| formula | symmetry | method | smallest eigenvalue of the unscreened plasma frequency tensor [eV] |
|---|---|---|---|
| ZnZrHf3Y3 | #25 | ML-r2SCAN | 1.68 |
| SnAu3Ba2 | #44 | ML-r2SCAN | 2.34 |
| Zn6Ga6La | #71 | ML-r2SCAN | 5.52 |
| GeSb12Pd4Pt | P-31m | ML-r2SCAN | 3.51 |
| CaGa6P4Ir4 | #11 | ML-r2SCAN | 1.66 |
| Ca14In3Ga3As4Ir3Pd | R3 | ML-r2SCAN | 1.06 |
| Nb2Sc10BSe10O2 | #12 | ML-r2SCAN | 1.10 |
| Ru3LuP2 | #191 | ML-r2SCAN | 3.11 |
| BiTl3Au | #136 | ML-r2SCAN | 3.69 |
| PdV2Y3 | #65 | ML-r2SCAN | 1.80 |
| GaBe2As | #38 | ML-r2SCAN | 2.51 |
| RhNiCu6ZnHf10 | #115 | ML-r2SCAN | 2.37 |
| Pt5P2 | #72 | ML-r2SCAN | 3.17 |
| Ir4Ag7NiLi4 | #115 | ML-r2SCAN | 3.08 |
| ZnPtBa2 | #194 | ML-r2SCAN | 2.45 |
| Ag2AuAl | P4/nmm | ML-r2SCAN | 6.56 |
| Dy2Pd4Ge | Immm | ML-r2SCAN | 2.68 |
| C3Mo | #65 | ML-r2SCAN | 3.45 |
| BaZnGa | P-1 | ML-r2SCAN | 1.98 |
| V18Mn2Ti2MgYGe2 | #111 | ML-r2SCAN | 1.74 |
| CdCuF2 | #166 | ML-r2SCAN+U+rVV10 | 0.40 |
| Pt9Ga12Nb4Y8La12C3 | #6 | ML-r2SCAN | 1.19 |
| Pd5Ge2 | C2/m | ML-r2SCAN | 3.89 |
| AgTh2 | #140 | ML-r2SCAN | 3.75 |